compound, space group, functional, Curie Weiss temperature [K]
Ga6Fe3CuPd6Se18S, P-1, ML-r2SCAN, -531